Machine-learning estimates, not calculations

With ML-predicted DFT-HSE06, we obtain for K on Hf's site next to La on Hf's site in monoclinic HfO2 in P21/c (remark: shallow levels aren't counted) a (1-/0) defect level above the top of the valence band of 1.14 eV.